Estimates, from a fitted model

Columns: ML-estimated stiffness coefficient C44 [GPa]; ML-estimated atomic volume [Å³]; ML-estimated heat of formation [eV/atom]
Li0.4Ag0.6ReO4 = 13.7, 13.67, -1.50
Zn4HgGe2WO12 = 39.0, 12.37, -1.79
Re0.5Fe0.5 = 173, 12.84, -0.01
RbZn2F5 = 26.6, 14.26, -2.77
Ce0.38La0.62 = 17.7, 36.4, -0.05
Co2O = 45.1, 10.38, -0.69
Ni0.35Pd0.65 = 95, 13.51, -0.04
Ho2Se3 (diholmium triselenide) = 30.7, 27.1, -2.10
Cu2.8017Te0.1475Al0.9088Be0.142 = 62, 13.05, -0.19
La0.4Nd0.6Si2 = 48.0, 20.4, -0.68
MnNb2Pb3O9 [Pm-3m] = 60, 13.63, -2.15
HfSi3Te7 = 12.9, 31.0, -0.39
Ru0.56Pd0.44 = 124, 14.07, 0.05
cubic MoRuV [Im-3m, #229] = 98, 14.23, -0.14
BaTlF3 = 12.2, 20.8, -3.13
Mo3Sb4.26Te2.74 = 69, 23.1, -0.20
Au0.54Co0.46 = 70, 14.29, 0.09
Pb0.3Bi0.7 = 11.5, 32.3, -0.02
RbP13 = 12.2, 23.1, -0.13
F (elemental fluorine) = 1.66, 15.15, -0.22
InAsS4 = 19.4, 24.7, -0.35
Al50F2 = 31.5, 16.77, -0.18
NbRu0.6Ir0.4 = 81, 15.79, -0.33
NiH2 (nickel(II) hydride) = 78, 5.85, 0.01